Machine-learning estimates (not first-principles results)

Compound  Symmetry  Case  Functional  Remark  Result
amorphous Ge18Si16Te66  -  -  ML-r2SCAN with HSE06's shift  a learned potential made the glass; this method failed a lab check  predicted Tauc gap 0.72 eV
LuAc2GeBi4  Amm2  (210) surface  ML-RPBE  -  adsorption energy of O by RPBE -1.31 eV
monoclinic Fe2TaS4  Cm, #8  -  ML-DFT (r2SCAN)  -  bulk modulus 54 GPa
amorphous Al0.79Ti0.16Hf0.05O1.442N0.109  -  -  ML-DFT (r2SCAN)  a learned potential made the glass  static dielectric constant 11.7
amorphous 54SnO2·30TiO2·16SiO2  -  -  ML-DFT (r2SCAN)  a learned potential made the glass  static dielectric constant 14.6
orthorhombic Sc2WO6  P212121, #19  W_Sc–Sc_W double antisite, charge: 0  ML-DFT (r2SCAN)  -  energy to exchange two nearby atoms 1.83 eV
amorphous Si0.56Al0.44O1.65N0.087  -  -  ML-r2SCAN+rVV10  a learned potential made the glass  formation energy -2.92 eV/atom
triclinic Ge2B2O7  P-1, #2  -  ML-DFT (r2SCAN)  -  predicted band gap 4.13 eV
Tl(0001) on YF3(111) (β-YF3 structure)  -  -  ML-r2SCAN+rVV10  this method failed a lab check  work of separation 0.35 J/m²
MgGa2 on zinc oxide (000-1)  -  -  ML-r2SCAN with HSE06 band edges  this method failed a lab check  electron barrier -0.15 eV
Si-terminated lanthanum oxyorthosilicate (010) covered by tin(100)  -  -  ML-r2SCAN+rVV10 with HSE06 band edges  -  electron barrier 2.24 eV
Pd5B2 on β-Ga2O3(001)  -  -  ML-r2SCAN with HSE06 band edges  this method failed a lab check  electron barrier 0.63 eV